Approximate values from a learned model for possibly hypothetical materials (not calculations)

ML-r²SCAN+U run on B7Cr3FO13 in F-43c, No. 219, at 300 K finished: volumetric specific heat at constant volume = 2.54 MJ/(m³ K)
ML-r²SCAN+rVV10 run on ZnIn2Te3Se in Pmm2, at 300 K finished: volumetric specific heat at constant volume = 1.25 MJ/(m³ K)
ML-r²SCAN+rVV10 run on barium strontium silver arsenide BaSrAg2As2 in Pna2_1, No. 33, at 300 K finished: volumetric specific heat at constant volume = 1.55 MJ/(m³ K)
ML-DFT-r2SCAN run on samarium manganese gallium telluride Sm3MnGaTe7 in C2/m, No. 12, at 300 K finished: volumetric specific heat at constant volume = 1.32 MJ/(m³ K)